Approximate values from a learned model:

ML-r²SCAN+U run on (1 0 -1)-oriented Ta2MnF12 surface in P-1 finished: ionization energy = 8.16 eV
ML-r²SCAN+rVV10 run on SiZnSnS4 in Fdd2 finished: mh = 1.12 m_0
ML-r2SCAN run on (0 1 0)-oriented C10H7N3 surface in P-1 finished: ionization energy = 5.43 eV
ML-r²SCAN with HSE06 band edges run on Pd3Nb2Se8 in Pbam, Ti_Nb defect, in the growth limit that most favours this defect (remark: further charges may be stable) finished: formation energy with the Fermi level at midgap = 0.39 eV
ML-r²SCAN+rVV10 run on amorphous Hf59Ta31Si10 oxide (remark: a learned potential made the glass) finished: mass per unit volume = 8.16 g/cc
ML-r²SCAN+rVV10 run on amorphous W-Te (47 at.% Te, balance W) (remark: a learned potential made the glass) finished: mass per unit volume = 10.61 g/cc
ML-r²SCAN+rVV10 run on (0 0 1)-oriented PSe3Cl surface in P21 finished: surface energy γ = 0.14 J m⁻²
ML-r²SCAN with HSE06 band edges run on HfSn–InP(110) interface (remark: this method failed a lab check) finished: n-type Schottky barrier height = 0.22 eV
ML-r2SCAN run on (0001)-oriented PtSe surface in R-3m finished: r2SCAN-calculated adsorption energy E_ads for OOH = 4.43 eV
ML-r2SCAN run on PdGa4Ca2Ba5 in I4/mmm finished: unscreened plasma frequency = 2.13 eV
ML-r²SCAN+rVV10 run on NpNa2CsSe4 in P2/m finished: estimated E_gap = 0.44 eV
ML-r²SCAN+rVV10 with HSE06 band edges run on Tl(0001)/Nb2O5(110) interface finished: n-type Schottky barrier height = 0.93 eV
ML-r²SCAN on a learned potential's paths run on BeRu in P-6m2, V_Be migration, path: the easiest finished: diffusion energy barrier = 0.99 eV
ML-r2SCAN run on copper containing dissolved thallium at 550 kelvin finished: grain boundary segregation free energy = -0.75 eV
ML-r²SCAN+rVV10 run on film of TmAu(111) [Pm-3m] on NaH(100) [Fm-3m] (remark: this method failed a lab check) finished: work of separation = 0.89 J m⁻²
ML-RPBE run on (1 1 -4)-oriented Ga2InZn3 surface in C2/m finished: DFT-RPBE adsorption energy E_ads of H = 0.38 eV
ML-r²SCAN with HSE06 band edges run on PdSn4–InGaAs2(110) interface (remark: this method failed a lab check) finished: n-type Schottky barrier height = 0.07 eV
ML-r2SCAN run on (01-12)-oriented Mg2TiSnS6O24 surface in R3 finished: ionization energy = 8.74 eV
ML-HSE06 run on PuMg2Mn3CoO12 in I-4 finished: estimated E_gap = 2.19 eV
ML-r²SCAN, quasi-harmonic to first order run on Ga2PtTi in Cmcm finished: αV/3 at room temperature (r2SCAN) = 11.3 ×10⁻⁶ K⁻¹
ML-RPBE run on (10-11)-oriented Rh2Gd surface in P6/mmm finished: DFT-RPBE adsorption energy E_ads of H = -0.60 eV
ML-r2SCAN run on Ba5W2N7 in P-1 finished: mh = 8.6 m_0
ML-r²SCAN with hybrid band edges run on a-Ti0.6Al0.4O1.31N0.33 on top of GaN (remark: a learned potential made the glass; this method failed a lab check) finished: CBO (Ti0.6Al0.4O1.31N0.33 minus GaN) = 0.67 eV
ML-r²SCANh run on Mn2PoO6 in Pnma finished: static dielectric constant ε0 = 28.7